Estimates, from a fitted model

ML-estimated elastic constant C11 [GPa]
CaSb 74
Ta0.05Nb0.95 248
DyGe12Ru4 227
Ce0.57Lu0.43PO4 (I41/amd) 251
FeCsK2Cl6 28.9
Eu2F5Rb 85
In3FeAg3Cl14 34.6
Cr0.75Fe0.25 349